Learned estimates of DFT results for known or invented materials

Q: What does ML-r²SCAN+rVV10 give for CoFe7Li8As8(112) in No. 115?
A: The surface energy is 0.9 J/m².

Task: estimate the ML-r²SCAN result for PdNiCe2O6 in No. 8.
Answer: hole mass 3 m_e

Q: What does ML-HSE06 give for La3AsO6 in No. 5?
A: The estimated band gap is 4.3 eV.

Q: What does ML-HSE06 on a learned potential's paths give for Al vacancy (V_Al) diffusion in AlGaCaO4 in No. 74 (ion charge: 3, path: the easiest)?
A: The migration barrier is 1.3 eV.

Q: What does ML-r²SCAN+rVV10 give for amorphous (Nb2O5)0.376(Ta2O5)0.333(SiO2)0.291 (remark: a learned potential made the glass)?
A: The Young's modulus is 72 GPa.

Q: What does ML-r²SCAN give for amorphous Si-Ta-O-N (cation ratio Si:Ta = 89:11, N/(N+O) = 0.07) (remark: a learned potential made the glass)?
A: The formation energy is -2.7 eV/atom.

Task: estimate the ML-r²SCAN+rVV10 result for Hf3SeS5 in No. 62.
Answer: shear modulus 25 GPa

Q: What does ML-r²SCAN give for SbAsF in No. 64?
A: The bulk modulus is 33 GPa.

Q: What does ML-r²SCAN give for Y6Sc3NbSn6 in P312?
A: The estimated band gap is 0.0 eV.

Task: estimate the ML-r²SCAN result for AlAu4Sc5 in No. 123.
Answer: phonon-limited resistivity at 300 K 33 μΩ cm

Task: estimate the ML-r²SCAN result for a crystalline Pd/a-Al2O3 stack (remark: a learned potential made the glass; this method failed a lab check).
Answer: effective work function 5.3 eV

Task: estimate the ML-r²SCAN result for amorphous SiO2/HfO2 with a mixed-oxide dipole layer (50% Cs, 50% Zr) (remark: a learned potential made the glass; this method failed a lab check; the HfO2 is largely crystalline).
Answer: threshold shift -1.14 V

Q: What does ML-r²SCAN+rVV10 give for Li2Hf(OH)6 (2L) (remark: this method failed a lab check)?
A: The work of separation is 0.50 J/m².

Task: estimate the ML-r²SCAN result for Zn16Si7GeO32 in Pnma.
Answer: electron effective mass 0.4 electron masses

Task: estimate the ML-HSE06 result for PtCoPO6 in No. 15.
Answer: estimated band gap 0.7 eV

Task: estimate the ML-r²SCAN result for Ra2PtH6 in Fm-3m.
Answer: static dielectric constant 10

Task: estimate the ML-HSE06 result for OsScO4 in No. 7.
Answer: estimated band gap 1.8 eV

Task: estimate the ML-HSE06 result for Cr2Fe2Sn3PbS8 in P-1.
Answer: estimated band gap 1.3 eV

Q: What does ML-r²SCAN give for Au4Nd3Si4 in No. 71?
A: The formation energy is -0.8 eV per atom.

Task: estimate the ML-r²SCAN+rVV10 result for LaPd2Bi2 in P4/nmm.
Answer: shear modulus 18 GPa

Q: What does ML-r²SCAN+rVV10 with HSE06 band edges give for Os(0001) on a diamond-structured C(110) substrate?
A: The electron barrier is 4.2 eV.

Task: estimate the ML-r²SCAN with HSE06 band edges result for an O-on-Al antisite in Ga3Al3O10 in No. 2 (remark: further charges may be stable).
Answer: transition level above valence band (+1/0) 1.2 eV

Q: What does ML-r²SCAN give for AuCoTi2 in No. 225?
A: The plasma energy in r2SCAN is 3.6 eV.

Q: What does ML-r²SCAN give for Fe61Al27Si12 glass (remark: a learned potential made the glass)?
A: The density is 5.9 g/cm³.